Surrogate-model predictions for materials that may not exist.

We ran ML-DFT-r2SCAN on Li₂PbTe₃S₁₂ (R-3m) and found that its basal-plane hole effective mass is 1.33 m0.